Predictions of a model fitted to DFT

ML-r²SCAN gives Ag₃SrF₆ (Cmmm, #65) a me* of 21.1 mₑ.
ML-r²SCAN+rVV10 predicts that C4H10Li3Se (C2) has a me* of 1.16 mₑ.
ML-r²SCAN+rVV10 predicts that BiAg₃S₃ (R3c, #161) has a me* of 0.51 mₑ.
ML-r²SCAN, without spin-orbit coupling, over all directions gives Ba₂GeO₃ (P2₁/m, #11) a me* of 1.04 mₑ.
ML-r²SCAN+U+rVV10 predicts that RuAl₂I₈ (Pca2₁, #29) has a me* of 6.0 mₑ.
ML-r²SCAN, without spin-orbit coupling, over all directions gives AlMg₂LiO₄ (Pmn2₁, #31) a me* of 0.43 mₑ.
ML-r²SCAN predicts that NaLuSe₂O₈ (C2/m, #12) has a me* of 0.62 mₑ.
ML-r²SCAN gives PZO (PbZrO₃) (Pba2, #32) a me* of 0.44 mₑ.
ML-r²SCAN+rVV10 gives MgCs₂Cl₃Br (Immm, #71) a me* of 0.41 mₑ.
ML-r²SCAN gives H₂C₄SCl₂O₂ (P-1, #2) a me* of 4.9 mₑ.
ML-r²SCAN+U gives WRb₂F₆ (I4/mmm, #139) a me* of 18.7 mₑ.
ML-r²SCAN gives TiTl₂Si₆O₁₅ (P2₁/c, #14) a me* of 25.2 mₑ.